Machine-learning estimates, not calculations

crystal  theory  remark  work of separation [J/m²]
TiAl₃(101) [I4/mmm]/Ni(110) [Fm-3m]  ML-estimated r2SCAN+rVV10  -  4.81
Mo(110) bonded to YSi(111)  ML-estimated r2SCAN+rVV10  this method has passed no lab check, and failed one on pairs that react  3.25